Learned estimates of DFT results:

We ran ML-r2SCAN+rVV10 on a-Al36H22N42 (2.284 g/cc) (remark: a learned potential made the glass; the potential biases the coordination) and found that its mean coordination is 4.2.
We ran ML-DFT-r2SCAN on a-P74Nb26 (remark: a learned potential made the glass) and found that its mean coordination is 6.6.
When a-W48Si6Se46 is calculated with ML-r2SCAN+rVV10 (remark: a learned potential made the glass), the mean coordination is 6.8.
When a-B36H32Si21Ti11 (2.730 g/cc) is calculated with ML-r2SCAN+rVV10 (remark: a learned potential made the glass; the potential biases the coordination), the mean coordination is 5.5.
When amorphous Ge17As5Se68Te10 is calculated with ML-r2SCAN+rVV10 (remark: a learned potential made the glass), the mean coordination is 2.4.
We ran ML-r2SCAN+rVV10 on a-Ge35As27Te27Ga11 (remark: a learned potential made the glass) and found that its mean coordination is 3.3.
We ran ML-r2SCAN+rVV10 on a-Ge28Sb34Ga8Te30 (remark: a learned potential made the glass) and found that its mean coordination is 3.2.
When amorphous Ga52As14La4Se30 is calculated with ML-r2SCAN+rVV10 (remark: a learned potential made the glass), the mean coordination is 4.0.
When amorphous Fe36Co35B29 is calculated with ML-DFT-r2SCAN (remark: a learned potential made the glass), the mean coordination is 12.0.
When a-Si68B10N12H10 (2.153 g/cc) is calculated with ML-r2SCAN+rVV10 (remark: a learned potential made the glass; the potential biases the coordination), the mean coordination is 3.9.
We ran ML-DFT-r2SCAN on a-B69P31 (remark: a learned potential made the glass) and found that its mean coordination is 6.7.
We ran ML-r2SCAN+rVV10 on amorphous S46Sn19Te35 (remark: a learned potential made the glass) and found that its mean coordination is 2.7.